Machine-learning estimates, not calculations

Pmn21 Cu2MgSiSe4(010) on P-3m1 CaCd2P2(10-11) | surrogate r²SCAN+rVV10 | work of separation: 0.58 J/m²
Pt(111) on Si-ended Ti3SiC2(0001) (312 MAX structure) | surrogate r²SCAN+rVV10 (remark: this method has passed no lab check, and failed one on pairs that react) | work of separation: 4.7 J/m²
Co2MnSi(110) (Fm-3m)/Bi(01-12) (R-3m) interface | surrogate r²SCAN+rVV10 | work of separation: 1.75 J/m²
ScGe(111) (Cmcm)/C(110) (Fd-3m) interface | surrogate r²SCAN+rVV10 (remark: this method failed a lab check: work of separation) | work of separation: 2.87 J/m²
Pt(001) coating on TiAl-terminated Ti3AlC(001) | surrogate r²SCAN+rVV10 (remark: this method has passed no lab check, and failed one on pairs that react) | work of separation: 5.28 J/m²
MgGeN2(010) (Pna2_1)/Sr2Sn(100) (Pnma) interface | surrogate r²SCAN+rVV10 | work of separation: 1.1 J/m²
ScB2(0001) (P6/mmm)/Ir3Si(101) (I4/mcm) interface | surrogate r²SCAN+rVV10 | work of separation: 5.43 J/m²
P4/mmm CoPt(101) on R3m GeTe(11-20) | surrogate r²SCAN+rVV10 (remark: this method failed a lab check: work of separation) | work of separation: 1.97 J/m²
Pt(111) (Fm-3m)/YZn(100) (Pm-3m) interface | surrogate r²SCAN+rVV10 | work of separation: 5.03 J/m²
TiAl(101) coating on ZrSi2(001) | surrogate r²SCAN+rVV10 (remark: this method has passed no lab check, and failed one on pairs that react) | work of separation: 3.13 J/m²
Zr5Te6(10-10) (P-3m1)/NaYS2(0001) (R-3m) interface | surrogate r²SCAN+rVV10 (remark: this method failed a lab check: work of separation) | work of separation: 0.3 J/m²
KLaTe2(01-12) (R-3m)/InP(111)A (F-43m) interface | surrogate r²SCAN+rVV10 | work of separation: 0.83 J/m²